A fitted model's guesses for possibly hypothetical materials (not simulated directly).

compound & symmetry & case & method & remark & trap level Et − Ev (+1/0) [eV] \\
\hline
monoclinic YSbO₄ & #15 & interstitial antimony & ML-HSE06 hybrid DFT & further charges may be stable & 3.93 \\
BiGa3Se4 & Cc & interstitial Ga & ML-r²SCAN+rVV10 with HSE06 band edges & further charges may be stable & 1.45 \\
tetragonal SrWO₄ & #125 & erbium substituting for strontium & ML-r²SCAN with HSE06 band edges & further charges may be stable; 4f levels left out & 4.38 \\
MgTa2O6 & Pmn21 & interstitial Mg & ML-r²SCAN with HSE06 band edges & further charges may be stable & 4.41 \\